Estimates for ideal, clean interfaces

crystal & functional & remark & result \\
\hline
SrNb$_{4}$O$_{6}$ (001)/TiSb$_{2}$ (110) stack & surrogate r2SCAN+rVV10 & - & work of separation (WoS) 1.3 J m-2 \\
Zn (0001)/WO$_{3}$ ($\bar{1}$01) (monoclinic tungsten trioxide type) stack & surrogate r2SCAN+rVV10 & this method failed a lab check: a work of adhesion's change between two substrates & interfacial cleavage energy 0.7 J m-2 \\
LaOS (110)/Sr$_{2}$NI (0001) stack & surrogate r2SCAN+rVV10 & - & work of separation (WoS) 0.3 J m-2 \\
Ni (111)/N-terminated TaN (0001) (tungsten carbide structure) stack & surrogate r2SCAN+rVV10 & this method has passed no lab check, and failed one on pairs that react & interfacial cleavage energy 3.7 J m-2 \\
ScAl$_{3}$ (111)/NbRu (101) stack & surrogate r2SCAN+rVV10 & - & work of separation (WoS) 3.6 J m-2 \\
Ti$_{5}$Si$_{3}$ (10$\bar{1}$0)/MgS (100) stack & surrogate r2SCAN+rVV10 & this method failed a lab check: work of separation & work of separation (WoS) 1.7 J m-2 \\
Fm-3m SnTe(111) on Fd-3m C(111) & surrogate r2SCAN+rVV10 & - & work of separation (WoS) 2 J m-2 \\
BaSnO$_{3}$ (110)/Cs$_{2}$PbCl$_{6}$ (110) stack & surrogate r2SCAN+rVV10 & - & work of separation (WoS) 0.6 J m-2 \\
R-3m Ca2PI(10-14) on I-42d ZnSnSb2(110) & surrogate r2SCAN+rVV10 & - & work of separation (WoS) 0.6 J m-2 \\
Pm-3m PbTiO3(110) on Pnma CaSnO3(010) & surrogate r2SCAN+rVV10 & - & work of separation (WoS) 1.7 J m-2 \\
R-3m KLuS2(10-14) on Fm-3m Rb2O(110) & surrogate r2SCAN+rVV10 & - & work of separation (WoS) 0.8 J m-2 \\
TiRu (110)/Rb$_{2}$TeCl$_{6}$ (110) stack & surrogate r2SCAN+rVV10 & this method failed a lab check: work of separation & work of separation (WoS) 2.1 J m-2 \\
TiSi$_{2}$ (010) [Cmcm]/CdZnTe$_{2}$ (112) [zincblende (110)] stack & surrogate r2SCAN+rVV10 & this method failed a lab check: work of separation & work of separation (WoS) 1.2 J m-2 \\
SrRuO$_{3}$ (100)/TaC (100) stack & surrogate r2SCAN+rVV10 & - & work of separation (WoS) 2.1 J m-2 \\
FeAl$_{3}$Si$_{2}$ (001)/Cs (110) stack & surrogate r2SCAN+rVV10 & - & work of separation (WoS) 1.1 J m-2 \\
ZrB$_{12}$ (100)/LaTe (100) stack & surrogate r2SCAN+rVV10 & - & work of separation (WoS) 1.9 J m-2 \\